## Al3VLa [Pnma, no. 62], (121) face
ML-RPBE results
adsorption energy of H by RPBE: -0.7 eV

## TlTiMgNaF8 [P21, no. 4]
ML-PBEsol+U results
remark: without LO-TO splitting
top optical phonon: 623 cm⁻¹

## amorphous Si–Ca–B–O–N (33.3 at.% Si, 5.2 at.% Ca, 4.8 at.% B, 12.5 at.% O and 44.3 at.% N)
ML-r2SCAN meta-GGA results
remark: a learned potential made the glass
static dielectric constant: 9

## Si2ON2 [Cmc21], P on Si's site
an ML model of the study of a defect (r²SCAN, against HSE06's band edges) results
remark: further charges may be stable
defect's formation energy in mid-gap, under the growth that favours it: 1.4 eV

## CoLiH3 [Pm-3m, no. 221]
ML-r2SCAN meta-GGA results
resistivity at 300 K: 5 μΩ cm

## Mg3GeO5 [C2/m]
ML-r2SCAN meta-GGA results
mean electron mass: 0.4 electron masses

## C12H13B2N [Fdd2]
ML-r²SCAN+rVV10 results
hole mass: 7 m_e

## CoBiCa2O6 [C2/m, no. 12], (111) face, from the bulk band edges
ML-HSE06 hybrid DFT results
ionization potential: 7.0 eV

## Ru3GdB2 [Pmma, no. 51]
ML-r2SCAN meta-GGA results
shear modulus: 110 GPa

## Cu3AuZn3 [P-1], neutral Au vacancy, Au-rich
ML-r2SCAN meta-GGA results
defect formation energy: 1.0 eV

## rhombohedral antimony(0001) on top of tetragonal Si3Ge(112) [diamond structure (110)]
ML-r²SCAN+rVV10 with HSE06 band edges results
remark: this method failed a lab check
electron barrier: 0.4 eV

## Mn3CuBr8 [C2/m, no. 12]
ML-HSE06 hybrid DFT results
predicted band gap: 1.3 eV

## tantalum disulfide/1L h-BN contact
ML-r²SCAN+rVV10 results
unrelaxed work of separation: 0.3 J/m²

## ordered Cs1.5Na0.5I [Cmcm, no. 63]
ML-r2SCAN meta-GGA results
bulk modulus: 8 GPa

## ordered IrSn0.0625Ge0.9375 [P6222, no. 180]
ML-r2SCAN meta-GGA results
energy of formation: -0.2 eV per atom

## hexagonal vanadium diboride (10-12) on top of β-K2SO4(100)
ML-r²SCAN+rVV10 with HSE06 band edges results
remark: this method failed a lab check
electron barrier: 2.2 eV